Estimates for ideal, clean interfaces

surrogate r²SCAN+rVV10 predicts that Pmmn TaNi3(010)/Fm-3m Pt(100) has a work of separation of 5.2 J/m^2. surrogate r²SCAN+rVV10 predicts that Pm-3m LuMg(100)/Pm-3m SrHg(100) has a work of separation of 2.2 J/m^2. surrogate r²SCAN+rVV10 gives I-4 InPS4(100) on Cmc21 Mg2PN3(100) a work of separation of 0.5 J/m^2. surrogate r²SCAN+rVV10 predicts that Pm-3m NbRh3(111)/Fm-3m LaH2(111) has a work of separation of 2.8 J/m^2. surrogate r²SCAN+rVV10 predicts that Cmcm HfGe2(010)/I4/mmm NbPd3(101) has a work of separation of 3.6 J/m^2. surrogate r²SCAN+rVV10 predicts that Pn-3m Cu2O(110)/P2_1/m HfS3(001) has a work of separation of 0.8 J/m^2. surrogate r²SCAN+rVV10 predicts that Fm-3m Co2FeSi(110)/Fm-3m Al(110) has a work of separation of 3.4 J/m^2. surrogate r²SCAN+rVV10 predicts that P6_3mc MoN(11-20)/Fd-3m Co3O4(111) (remark: this method failed a lab check: work of separation) has a work of separation of 3.5 J/m^2. surrogate r²SCAN+rVV10 predicts that Pa-3 PdSb2(110) on Fm-3m Pt(100) has a work of separation of 3.3 J/m^2. surrogate r²SCAN+rVV10 gives P6_3/mmc Ru(0001)/R-3m RbHoS2(0001) (remark: this method failed a lab check: work of separation) a work of separation of 0.4 J/m^2. surrogate r²SCAN+rVV10 gives Pnma TiSi(001)/Pm-3m Ni3Si(100) a work of separation of 4.4 J/m^2. surrogate r²SCAN+rVV10 gives P-3m1 Pd3P2S8(0001)/Fm-3m SrF2(111) a work of separation of 0.1 J/m^2. surrogate r²SCAN+rVV10 predicts that P42/mnm TiO2(101) on C2/c SrGa4O7(100) has a work of separation of 2 J/m^2. surrogate r²SCAN+rVV10 predicts that P6_322 Ni3N(10-11)/I4/mmm Rb2HgO2(001) (remark: this method failed a lab check: work of separation) has a work of separation of 0.5 J/m^2. surrogate r²SCAN+rVV10 gives P4_2/mnm MgSb2O6(001)/F-43m CdTe(100) a work of separation of 0.8 J/m^2. surrogate r²SCAN+rVV10 gives Cmcm CaTi2O4(001)/Immm LiC(101) (remark: this method failed a lab check: work of separation) a work of separation of 1.2 J/m^2. surrogate r²SCAN+rVV10 predicts that Pm-3m TbMg(110) on Pnma GdGaO3(001) (remark: this method failed a lab check: work of separation) has a work of separation of 2 J/m^2. surrogate r²SCAN+rVV10 predicts that Pm-3m MgAg(100)/Cmcm NbB(010) has a work of separation of 3.5 J/m^2. surrogate r²SCAN+rVV10 predicts that I4/mmm WSi2(001) on P213 RuSi(100) (remark: this method failed a lab check: work of separation) has a work of separation of 4.4 J/m^2. surrogate r²SCAN+rVV10 gives Im-3m Ta(110)/Fm-3m Rb2S(111) (remark: this method failed a lab check: work of separation) a work of separation of 0.3 J/m^2. surrogate r²SCAN+rVV10 gives Fm-3m Ir2P(100)/Fd-3m MgCu2(100) a work of separation of 3.7 J/m^2. surrogate r²SCAN+rVV10 predicts that Pm-3m ZrIr3(111)/P6/mmm YB2(10-11) has a work of separation of 3.9 J/m^2. surrogate r²SCAN+rVV10 gives Pm-3m HfIr3(100)/Pnma SrHfO3(010) (remark: this method failed a lab check: work of separation) a work of separation of 2.8 J/m^2. surrogate r²SCAN+rVV10 gives P-6m2 WC(10-11)/C2/m HgCdO2(11-1) (remark: this method failed a lab check: work of separation) a work of separation of 2.9 J/m^2.